the Cd3Ba–amorphous ZrO2 interface was studied in ML-r2SCAN (remark: a learned potential made the glass; this method failed a lab check), where its effective work function equals 3.55 eV.